Estimates, from a fitted model

Furthermore, intermetallic CeMg₂ exhibits an ML-estimated Poisson's ratio of 0.29.